Machine-learning estimates for real and hypothetical materials:

Calculations on Ge₂PtSr₃ in P4/mmm, no. 123 with ML-r2SCAN yield a cohesive energy of 3.78 eV/atom.

With ML-r2SCAN+rVV10, we obtain for InPTeZn in R3m, no. 160 a cohesive energy of 3.01 eV/atom.

With ML-r2SCAN, we obtain for GaNTiY₂ in P4/mmm, no. 123 a cohesive energy of 5.18 eV/atom.

With ML-r2SCAN, we obtain for IrO₆Pb₂ in P4₂/mnm, no. 136 a cohesive energy of 4.18 eV/atom.

With ML-r2SCAN, we obtain for Na₄PaS₁₇Tm₆Y₃ in P-1, no. 2 a cohesive energy of 5.38 eV/atom.

Calculations on As₂In₄Nb₂Zr in P2/m, no. 10 with ML-r2SCAN yield a cohesive energy of 4.17 eV/atom.

With ML-r2SCAN, we obtain for La₂O₃ in P2₁3, no. 198 a cohesive energy of 6.90 eV/atom.

With ML-r2SCAN, we obtain for Li4Be2ZnNb2S9 in C2/m a cohesive energy of 4.27 eV/atom.